Ti10In9Ge10 (space group P21), (011) surface
functional: ML-DFT (r2SCAN)
work function: 4.22 eV

Cs6K7 (space group P63/mmc), (21-30) surface
functional: ML-r²SCAN+rVV10
work function: 2.06 eV

intermetallic Y2Ga (space group P6_3/mmc, #194), (11-20)-oriented surface
functional: ML-r²SCAN+rVV10
work function: 3.43 eV

intermetallic AlWCu (space group P4/nmm, #129), (100)-oriented surface
functional: ML-DFT (r2SCAN)
work function: 4.24 eV

intermetallic Sc2Pd6Be (space group Fm-3m, #225), (110)-oriented surface
functional: ML-DFT-PBEsol
work function: 4.30 eV

SnMnPdRhBa (space group P4/nmm, #129), (112)-oriented surface
functional: ML-DFT (r2SCAN)
work function: 3.33 eV

HfV3N4 (hafnium vanadium nitride) (space group R-3m, #166), (01-18)-oriented surface
functional: ML-DFT (r2SCAN)
work function: 3.00 eV

Y2AsS (space group P6_3/mmc, #194), (10-12)-oriented surface
functional: ML-DFT (r2SCAN)
work function: 2.84 eV

intermetallic PdCo2Al2 (space group I-4, #82), (102)-oriented surface
functional: ML-DFT (r2SCAN)
work function: 4.62 eV

Sr3Mn2ScO9 (strontium manganese scandium oxide) (space group P-3m1, #164), (10-12)-oriented surface
functional: ML-DFT (r2SCAN)
work function: 5.76 eV

Y3ZnN (yttrium zinc nitride) (space group Pnma, #62), (100)-oriented surface
functional: ML-DFT (r2SCAN)
work function: 2.47 eV

ordered Sr0.5Ca0.5Bi3 (space group P4/mmm, #123), (111)-oriented surface
functional: ML-r²SCAN+rVV10
work function: 3.81 eV

intermetallic MnBi8 (space group I4/mmm, #139), (211)-oriented surface
functional: ML-DFT-PBEsol
work function: 4.08 eV

TiVRu2 (space group Fm-3m), (221) surface
functional: ML-DFT (r2SCAN)
work function: 4.02 eV

intermetallic NiZn2In (space group Cmcm, #63), (010)-oriented surface
functional: ML-DFT (r2SCAN)
work function: 4.30 eV

intermetallic HfScGaRu2 (space group P4/mmm, #123), (112)-oriented surface
functional: ML-r²SCAN+rVV10
work function: 4.13 eV

ZrSi2Ni3Bi2Rh2 (space group P4/nmm, #129), (001)-oriented surface
functional: ML-r²SCAN+rVV10
work function: 4.12 eV

intermetallic Zr2Zn2Al (space group Cmmm, #65), (010)-oriented surface
functional: ML-DFT (r2SCAN)
work function: 4.49 eV

Au6SnNi2Ca3Sr3 (space group I-4, #82), (100)-oriented surface
functional: ML-DFT (r2SCAN)
work function: 3.11 eV

intermetallic TmIn2Sn (space group P4/mmm, #123), (112)-oriented surface
functional: ML-DFT (r2SCAN)
work function: 3.92 eV

Ti2V2Pd (space group I4/mmm), (211) surface
functional: ML-DFT (r2SCAN)
work function: 3.77 eV

Dy4Lu4Ge (dysprosium lutetium germanide) (space group P-6m2, #187), (10-11)-oriented surface
functional: ML-DFT-PBEsol
work function: 3.20 eV

intermetallic SrBa5 (space group P6/mmm, #191), (10-11)-oriented surface
functional: ML-DFT (r2SCAN)
work function: 2.36 eV

intermetallic TaMn (space group Pm-3m, #221), (221)-oriented surface
functional: ML-DFT (r2SCAN)
work function: 4.02 eV